Estimates for ideal, clean interfaces

{"compound": "Pnma PbBr2(001) on I4/mcm TlSe(100)", "method": "estimated r2SCAN+rVV10", "work of separation [J/m2]": 0.33}
{"compound": "Fm-3m Ir(111) on P42/nmc HfO2(101)", "method": "estimated r2SCAN+rVV10", "remark": "this method failed a lab check: work of separation", "work of separation [J/m2]": 1.57}